Neural-network predictions for real and hypothetical materials (not first-principles results):

According to an ML model of the study of adsorption in HSE06+D4 (starting from r2SCAN+rVV10's structures), the (001) surface plane of tetragonal Ni1 Sb1 Zn1 (No. 129) has an energy of adsorption of sulfur from D4-corrected HSE06 of -0.51 eV.

At the ML-r2SCAN level, the (010) surface plane of orthorhombic Ga2 Sn1 Y2 (No. 65) shows an adsorption energy E<sub>ads</sub> of N at the r2SCAN level of -0.95 eV.

According to ML-r2SCAN, the (110) surface of MoRhPd2 (P4mm) has a *NH<sub>3</sub> adsorption energy ΔE from r2SCAN of -1.10 eV.

At the ML-RPBE level, the (001) surface of MgFe4 (Fmmm) shows an adsorption energy of atomic carbon at the GGA-RPBE level of 1.77 eV.

At the ML-RPBE level, the (100) surface of Rh17S15 (Pm-3m) shows an adsorption energy of atomic oxygen at the GGA-RPBE level of 0.97 eV.

According to ML-RPBE, the (11-20) surface plane of trigonal C6 Lu1 W2 Y3 (No. 156) has an energy of adsorption of CO (GGA-RPBE) of -1.85 eV.

At the ML-r2SCAN level, the (110) surface of Ca7Sn2GeN2 (Cmmm) shows a *H<sub>2</sub>O adsorption energy ΔE from r2SCAN of -1.03 eV.

At the ML model of the study of adsorption in HSE06 (starting from r2SCAN's structures) level, the (11-1) surface plane of triclinic Cu1 F31 Ge16 (No. 1) shows a ΔE<sub>ads</sub>(CO) at the HSE06 level of -0.45 eV.

At the ML model of the study of adsorption in HSE06 (starting from r2SCAN+rVV10's structures) level, the (11-20) surface of Li2MnNi6Ir3 (P3m1) shows a ΔE_O* (HSE06) of -0.68 eV.

According to an ML model of the study of adsorption in HSE06 (starting from r2SCAN+rVV10's structures), the (010) surface of Nb6I13F (C2221) has a ΔE<sub>ads</sub>(CO) at the HSE06 level of -0.55 eV.

At the ML model of the study of adsorption in HSE06 (starting from r2SCAN's structures) level, the (010) surface of Nb13W3 (Amm2) shows a ΔE_O* (HSE06) of -2.44 eV.

At the ML-RPBE level, the (10-10) surface of Al2Cu3Si9Ag4S18 (R-3m) shows an adsorption energy of atomic hydrogen at the GGA-RPBE level of -0.48 eV.

According to an ML model of the study of adsorption in HSE06+D4 (starting from r2SCAN's structures), the (001) surface plane of monoclinic K2 N8 Re5 (No. 10) has an E<sub>ads</sub> of NH<sub>3</sub> (HSE06+D4) of -0.88 eV.

According to ML-RPBE, the (116) surface plane of tetragonal Ca3 Co1 Cu4 Ru1 Si6 (No. 107) has an adsorption energy of atomic carbon at the GGA-RPBE level of 2.63 eV.

According to an ML model of the study of adsorption in HSE06+D4 (starting from r2SCAN+rVV10's structures), the (010) surface plane of monoclinic Ba3 Mn3 Se7 Te1 W1 (No. 11) has an energy of adsorption of sulfur from D4-corrected HSE06 of -0.82 eV.

According to ML-r2SCAN, the (110) surface plane of tetragonal C1 N1 Th1 Y1 (No. 123) has an adsorption energy E<sub>ads</sub> of H at the r2SCAN level of -0.79 eV.